Estimates from a network trained on simulations for materials that may not exist (not simulated directly):

We ran ML-r2SCANh on Al48HfGe11O96 (C2/m, #12) and found that its predicted bandgap energy is 5.78 eV.
We ran ML-r2SCAN with HSE06 band edges on N_Al in YAl7N8 (Cm, #8) (remark: further charges may be stable) and found that its acceptor ionization energy (0/-1) is 2.50 eV.